Approximate values from a learned model for materials that may not exist (not first-principles results).

ML-DFT-r2SCAN run on amorphous Ni66Ti20W11Si3 (remark: a learned potential made the glass) finished: mass per unit volume = 9.4 g/cm^3
ML-r²SCAN+rVV10 run on hafnium zirconium aluminum oxynitride glass (Zr/(Hf+Zr+Al) = 0.42, Al/(Hf+Zr+Al) = 0.15, N/(N+O) = 0.38) (remark: a learned potential made the glass) finished: mass per unit volume = 7.3 g/cm^3
ML-r²SCAN+rVV10 run on silicon zirconium oxynitride glass (Zr/(Si+Zr) = 0.32, N/(N+O) = 0.62) (remark: a learned potential made the glass) finished: mass per unit volume = 3.8 g/cm^3
ML-r²SCAN+rVV10 run on Ta0.61Al0.36Ti0.03O2.125 glass (remark: a learned potential made the glass) finished: mass per unit volume = 6.3 g/cm^3
ML-DFT-r2SCAN run on non-crystalline Fe0.68Y0.17Ta0.15 (remark: a learned potential made the glass) finished: mass per unit volume = 8.3 g/cm^3
ML-r²SCAN+rVV10 run on Ge0.19Te0.39S0.42 glass (remark: a learned potential made the glass) finished: mass per unit volume = 4.1 g/cm^3
ML-r²SCAN+rVV10 run on amorphous Ni88Nb12 oxide (remark: a learned potential made the glass) finished: mass per unit volume = 5.6 g/cm^3
ML-r²SCAN+rVV10 run on silicon boron barium oxynitride glass (B/(Si+B+Ba) = 0.37, Ba/(Si+B+Ba) = 0.05, N/(N+O) = 0.19) (remark: a learned potential made the glass) finished: mass per unit volume = 2.4 g/cm^3
ML-DFT-r2SCAN run on non-crystalline Mo0.57Ni0.26Nb0.17 (remark: a learned potential made the glass) finished: mass per unit volume = 9.5 g/cm^3
ML-r²SCAN+rVV10 run on non-crystalline Mg0.65Ge0.22As0.13 (remark: a learned potential made the glass) finished: mass per unit volume = 2.9 g/cm^3
ML-r²SCAN+rVV10 run on silicon scandium boron oxynitride glass (Sc/(Si+Sc+B) = 0.24, B/(Si+Sc+B) = 0.24, N/(N+O) = 0.49) (remark: a learned potential made the glass) finished: mass per unit volume = 2.8 g/cm^3
ML-r²SCAN+rVV10 run on Zr0.69Pb0.31O1.69 glass (remark: a learned potential made the glass) finished: mass per unit volume = 6.3 g/cm^3
ML-r²SCAN+rVV10 run on Ge0.13Sb0.21Se0.66 glass (remark: a learned potential made the glass) finished: mass per unit volume = 4.7 g/cm^3
ML-r²SCAN+rVV10 run on Si0.94Sr0.06O1.94 glass (remark: a learned potential made the glass) finished: mass per unit volume = 2.4 g/cm^3
ML-r²SCAN+rVV10 run on aluminum hafnium silicon oxynitride glass (Hf/(Al+Hf+Si) = 0.21, Si/(Al+Hf+Si) = 0.13, N/(N+O) = 0.4) (remark: a learned potential made the glass) finished: mass per unit volume = 4.9 g/cm^3
ML-r²SCAN+rVV10 run on amorphous Ti55Zr32Sr13 oxide (remark: a learned potential made the glass) finished: mass per unit volume = 4.5 g/cm^3
ML-r²SCAN+rVV10 run on Zr0.67Nb0.28Hf0.05O2.14 glass (remark: a learned potential made the glass) finished: mass per unit volume = 5.5 g/cm^3
ML-r²SCAN+rVV10 run on amorphous Si62Ta38 oxide (remark: a learned potential made the glass) finished: mass per unit volume = 4.3 g/cm^3
ML-r²SCAN+rVV10 run on Li0.28As0.11Se0.41S0.2 glass (remark: a learned potential made the glass) finished: mass per unit volume = 3.8 g/cm^3
ML-r²SCAN+rVV10 run on Nb0.48Ti0.42Al0.1O2.19 glass (remark: a learned potential made the glass) finished: mass per unit volume = 4.2 g/cm^3
ML-r²SCAN+rVV10 run on zirconium strontium oxynitride glass (Sr/(Zr+Sr) = 0.36, N/(N+O) = 0.27) (remark: a learned potential made the glass) finished: mass per unit volume = 5.0 g/cm^3
ML-r²SCAN+rVV10 run on Ge0.17Sb0.38S0.45 glass (remark: a learned potential made the glass) finished: mass per unit volume = 4.3 g/cm^3
ML-r²SCAN+rVV10 run on Li0.69Bi0.31O0.81 glass (remark: a learned potential made the glass) finished: mass per unit volume = 5.6 g/cm^3
ML-r²SCAN+rVV10 run on strontium aluminum lanthanum oxynitride glass (Al/(Sr+Al+La) = 0.33, La/(Sr+Al+La) = 0.18, N/(N+O) = 0.49) (remark: a learned potential made the glass) finished: mass per unit volume = 4.5 g/cm^3